- amorphous Si76Al14Ta10 oxynitride with 19% N: ML-HSE06 (remark: a learned potential made the glass) predicted bandgap with tail states 4.0 eV